Estimates, from a fitted model

For each compound: ML-estimated band gap [eV]; ML-estimated enthalpy of formation ΔH_f [eV/atom]; ML-estimated atomic volume [Å³]
CsHoHgTe3 | 1.7 -1.1 36
Cu4 P1 Se4 | 1.7 -0.22 19.6
Ge1 In2 S6 Si1 | 2.4 -0.68 23
O6 P1 Sc1 Zn2 | 5.1 -2.7 11.2
Ba3 P4 S16 Sb2 | 2.9 -0.9 26
Li₈Zr₀.₂₅Sn₀.₇₅O₆ | 5.6 -2.2 8.9
Ca2 O2 Se2 Sr2 Zn1 (I4/mmm, #139) | 3.2 -2.4 21
Ge₀.₁As₀.₉Se | 1.5 -0.15 26
O7 P2 Tl4 (P3̄m1, #164) | 3.7 -1.8 18.1
Co₀.₅₅₂Mg₀.₃₆₈Ga₂O₄ | 3.4 -2.2 10.4
Sr₁.₉₉Ba₀.₀₁ScSbO₆ | 3.7 -3.1 13.0
Ag4 Se15 Zr3 | 1.2 -0.72 24
Co1 Mn1 O6 Sr3 | 1.7 -2.5 13.1
Cs₁.₈₄K₀.₁₆Hg₃S₄ | 2.7 -0.71 29
Sb1.67S3Bi0.33 | 1.4 -0.29 24
Ce1 In3 Se6 | 1.1 -1.0 27
As6 Ge1 Mg1 Rb8 Zn2 | 1.0 -0.58 32
K₃.₄Na₀.₆ZnBi₂ | 0.67 -0.45 40
Ca2 Mn1 O3 | 3.7 -2.9 12.9
Ag1 Cr1 S4 (P2₁/m, #11) | 1.0 -0.46 18.9
Na2 O7 Te2 | 3.4 -1.4 12.7
Co1 N3 Sr3 (P6₃/m, #176) | 0.61 -0.71 19.4
Ca3Yb3AsI12 | 2.2 -1.7 39
Al₀.₂In₀.₈As | 0.8 -0.36 27
H₈FC₂S₂ClN₃.₇₅O₀.₂₅ | 4.6 -0.32 11.6
Al0.23In0.77P | 2.0 -0.44 24
K₀.₉₅Na₀.₀₅TbSe₄ | 1.7 -1.3 27
SrCu2(AsO4)2 | 2.6 -1.7 13.4
Cu₁.₃₅Ag₀.₇Mn₀.₉₈Sn₀.₉₉Se₄ (I4̄2m, #121) | 1.2 -0.44 25
Ba2 In1 O6 P1 | 4.0 -2.8 13.4
PtS₀.₃O₁.₇ | 2.1 -0.76 13.2
C₅H₇Y₅Cl₂ | 2.1 -0.9 13.2